formula	space group	theory	result
ZrNiSb	F-43m	ML-r2SCAN	imaginary part of the interband dielectric function at 0.75 eV 4.65
Na12ErAg6I4Cl17	Pc	ML-r²SCAN+rVV10	ρ 3.74 g/cm³